Output of a DFT surrogate for possibly hypothetical materials:

With ML-DFT-r2SCAN, we obtain for amorphous Si64La23Mg13 oxide (remark: a learned potential made the glass) an estimated bandgap with tail states of 4.47 eV.